Values estimated by a neural network

We ran ML-hybrid DFT (HSE06) on BaNiIrSn2 in P4/nmm and found that its predicted bandgap is 0.00 eV.